# Machine-learning estimates for materials that may not exist (not simulated directly)

InAs0.4375P0.5625–In0.25Al0.75Sb heterointerface on a (001) GaSb substrate; ML-HSE06 with spin–orbit coupling (remark: this method failed a lab check); conduction band offset of the second layer with respect to the first layer 1.13 eV
Cr3Ta on amorphous ZrO2; ML-r2SCAN (remark: a learned potential made the glass); unrelaxed W_sep 3.41 J/m2
tetragonal Nb5Se4(110)/hexagonal WSe2(0001) interface; ML-r2SCAN+rVV10 (remark: this method failed a lab check); ideal work of separation 0.44 J/m2
melt-quenched amorphous In0.5Pb0.42Al0.08O1.29; ML-r2SCAN+rVV10 (remark: a learned potential made the glass); Young modulus 52.6 GPa
Cs2KAs2Br6Cl3 (R-3m); ML-r2SCAN+rVV10; electron effective mass 0.42 m_0
Sc10SiAg6GePt6 (Immm); ML-r2SCAN; estimated energy band gap 0.00 eV
melt-quenched amorphous S-P (10 at.% P, balance S); ML-r2SCAN+rVV10 (remark: a learned potential made the glass); formation energy per atom (E_form) -0.02 eV atom⁻¹
β-Al0.75In0.25GaO3–β-Al0.5Ga1.5O3 heterointerface on a (001) β-AlGaO3 substrate; an ML model of a dielectric-dependent hybrid with spin–orbit coupling (remark: this method failed a lab check); conduction band offset of the second layer with respect to the first layer 0.01 eV
BaNi2P2 (Cmcm), neutral vacancy on the barium sublattice (VBa), Ba-rich; ML-r2SCAN; ΔE_f 3.66 eV
Sn (elemental tin) (I41/amd), dilute solid solution of silver; ML-r2SCAN; enthalpy of solution from the pure element 0.42 eV
B2FLi6O6Rb (Pnma); ML-r2SCAN; electron effective mass 0.62 m_0
InPdS4Zn2 (I-42m), zinc antisite on the indium site (ZnIn); ML-HSE06 (remark: further charges may be stable); (0/−) CTL above the VBM 0.14 eV
Bi2HfSc6 (P-62m); ML-r2SCAN; bulk modulus B 68 GPa
AlGaInN3 (Fddd); ML-r2SCAN (remark: without LO-TO splitting); highest optical phonon frequency at Γ 765 1/cm
Sr0.5Pb0.5HfO3–Sr0.5Pb0.5ZrO3 heterointerface on a (001) PbSnO3 substrate; an ML model of a dielectric-dependent hybrid with spin–orbit coupling (remark: this method failed a lab check); conduction band offset of the second layer with respect to the first layer 0.07 eV
melt-quenched amorphous La0.37S0.32Sb0.31; ML-r2SCAN+rVV10 (remark: a learned potential made the glass); density 5.75 g cm⁻³